# Properties predicted by machine learning for known or invented materials

compound & method & remark & CBO (second layer − the first layer) [eV] \\
\hline
junction between PbHfxGe1−xO3 (x = 0.75) and strontium zirconate on a (001) YInO3 substrate & an ML model of a dielectric-dependent hybrid + SOC & this method failed a lab check & 1.46 \\
junction between β-AlxIn1−xGaO3 (x = 0.75) and β-AlxIn1−xGaO3 (x = 0.5) on a (010) β-Al1.5In0.5O3 substrate & an ML model of a dielectric-dependent hybrid + SOC & this method failed a lab check & -0.63 \\